Hg₀.₁₂₅Cd₀.₈₇₅S₀.₆₂₅Se₀.₃₇₅/AlAs₀.₂₅Sb₀.₇₅ heterojunction grown on In₀.₁₈₇₅Al₀.₈₁₂₅As₀.₁₈₇₅Sb₀.₈₁₂₅(001) by ML-HSE06 + SOC (remark: this method failed a lab check) -> electron barrier from Hg₀.₁₂₅Cd₀.₈₇₅S₀.₆₂₅Se₀.₃₇₅ into AlAs₀.₂₅Sb₀.₇₅ 1.15 eV
In₀.₆₈₇₅Al₀.₃₁₂₅P/Al₀.₆₈₇₅Ga₀.₃₁₂₅Sb heterojunction grown on GaAs(110) by ML-HSE06 + SOC (remark: this method failed a lab check) -> electron barrier from In₀.₆₈₇₅Al₀.₃₁₂₅P into Al₀.₆₈₇₅Ga₀.₃₁₂₅Sb -0.27 eV
LaBi2O4Cl (space group P4/mmm), (001) surface by ML-r2SCAN -> IP 6.96 eV
Sc2RuSnPb (space group C2/m) by ML-r2SCAN -> compression modulus 88 GPa